Every entry in this file is a machine-learned estimate of what the listed functional would return, not a calculated or measured result. Some random noise has been added.

Within ML-r²SCAN+rVV10, the work of separation (relaxed, with the impurity staying on whichever surface gives the lower energy) for Tl(0001) bonded to Al-terminated AlB2(0001) with F at 0.86 monolayer coverage in between (remark: this method has passed no lab check, and failed one on pairs that react) comes to 0.6 J/m^2.
With the ML-r²SCAN functional, the relaxed work of separation for the Sn(100)-on-tungsten carbide-type TaN(10-10) interface carrying 13.2 atoms of Cl per square nanometre (remark: not checked against measurements) works out to about 0.4 J/m^2.
In this work, the relaxed interfacial work of separation for the Fe(110)/Pt-terminated PtCoO2(0001) stack with H impurities at 8.8e14 cm⁻² between the layers (remark: not checked against measurements) at the ML-r²SCAN level is 3.5 J/m^2.
For a system consisting of Cu(111)/LaScO3(100) with a sheet density of 4.4e14 Cr atoms per cm² between film and substrate (remark: not checked against measurements), the ML-r²SCAN relaxed separation work (lower of the values for leaving the impurity on the film or on the substrate) is 1.00 J/m^2.
The ML-r²SCAN result for the work of separation (relaxed separated slabs minus the joined interface, per unit area, with the impurity on its preferred side) of the Na(110)/N-terminated ε-TaN-type TaN(11-21) junction incorporating 8.6 atoms of C per square nanometre (remark: not checked against measurements) is about 1.25 J/m^2.
Within the ML-r²SCAN approximation, the relaxed work of separation (impurity left on the energetically preferred surface) for the interface between Cu3Au(111) and AlF3(10-10) containing C at 5.0 atoms per nm² (remark: not checked against measurements) takes the value about 0.1 J/m^2.
We report the ML-r²SCAN relaxed work of separation (impurity left on the energetically preferred surface) for the interface between Sb(0001) and B-terminated ScB2(11-21) containing Cr at a dose of 6.7e14 cm^-2 (remark: not checked against measurements) as 2.01 J/m^2.
Density functional theory with ML-r²SCAN puts the work of separation for the TiAl(101)/BeAl2O4(101) stack with Cl at 3.5 atoms per nm² between the layers (remark: not checked against measurements) at 0.3 J/m^2.
Using ML-r²SCAN+rVV10, we find that the relaxed work of separation (impurity left on the energetically preferred surface) for a layer of TiN(001) on a substrate of Mo-terminated Mo2B(001) with 8.2 Mg atoms per square nanometre sandwiched between them (remark: this method has passed no lab check, and failed one on pairs that react) is 1.8 J/m^2.
Question: For the In(101)/ZrSi2(001) interface with 11.0 atoms of C per square nanometre (remark: this method has passed no lab check, and failed one on pairs that react), what is the relaxed adhesion energy (work per area to split the interface, minimized over which surface keeps the impurity) in ML-r²SCAN+rVV10? Answer: 0.69 J/m^2.
For the Nb(110)/Ti2N(111) interface with Cl at 0.44 monolayer coverage (remark: this method has passed no lab check, and failed one on pairs that react), the work of separation (relaxed, with the impurity staying on whichever surface gives the lower energy) expected from ML-r²SCAN+rVV10 is about 0.6 J/m^2.
The value we adopt for the ML-r²SCAN interfacial work of separation (both surfaces relaxed, impurity retained by the one that binds it more strongly) of IrO2(100) covered first with S at a dose of 8.3e14 cm^-2 and then with Pt(001) (remark: not checked against measurements) is about 0.37 J/m^2.
If ML-r²SCAN+rVV10 is used for the interface between Cd(0001) and YTaO4(-111) containing B at 1/2 monolayer coverage (remark: this method failed a lab check: a work of adhesion's change between two substrates), the resulting relaxed interfacial work of separation is 0.7 J/m^2.
